Estimates for ideal, clean interfaces

compound  method  work of separation [J/m2]
P63/mmc Co(0001) on P63/mmc Ru(10-11)  estimated r2SCAN+rVV10  5.04